AgTlSeS [Cc] / ML-r2SCAN+SOC / linear spin-splitting coefficient of the conduction band 0.9314 eV Å
Gd2Hf2O5Se2 [I4/mmm] / ML-r2SCAN / maximum local magnetic moment 6.9 μB